Surrogate-model predictions

| formula | space group | case | functional | result |
|---|---|---|---|---|
| wurtzite GaN | No. 186 | defect pair of Y on the Ga site and P on the N site | estimated HSE06 | pairing energy for P_N^+1 + Y_Ga^0 + 3 h⁺ -> (P_N–Y_Ga)^+4 (energy cost of separating the pair) 0.2 eV |
| monoclinic ZrO2 | - | defect pair of F on the O site and Ba on the Zr site | ML-HSE06 | pairing energy for Ba_Zr^+1 + F_O^+1 -> (Ba_Zr–F_O)^+2 (energy cost of separating the pair) 0.42 eV |
| diamond cubic Si | - | defect pair of a substitutional Pt impurity and a substitutional Cl impurity | ML-HSE06 | pairing energy for Cl_Si^+2 + Pt_Si^0 -> (Cl_Si–Pt_Si)^+2 (energy cost of separating the pair) 1.83 eV |
| monoclinic HfO2 | No. 14 | defect pair of Ti on the Hf site and Be on the Hf site | ML-HSE06 | pairing energy for Be_Hf^-2 + Ti_Hf^0 -> (Be_Hf–Ti_Hf)^-2 (energy cost of separating the pair) 0.32 eV |
| α-quartz SiO2 | No. 154 | defect pair of Zr on the Si site and Se on the O site | ML-estimated HSE06 | pairing energy for Se_O^0 + Zr_Si^0 -> (Se_O–Zr_Si)^0 (energy cost of separating the pair) 0.14 eV |
| 4H-SiC | - | defect pair of Te on the C site and Bi on the Si site | estimated HSE06 | pairing energy for neutral defects (energy cost of separating the pair) 1.1 eV |
| ZB GaAs | - | defect pair of C on the As site and Al on the Ga site | surrogate HSE06 | pairing energy for Fermi energy at mid-gap (energy cost of separating the pair) 0.07 eV |